Under ambient conditions, Ga1.56Ge2Bi0.44O7 [C2/m, monoclinic] has an ML-estimated heat conductivity of 1.71 W m⁻¹ K⁻¹.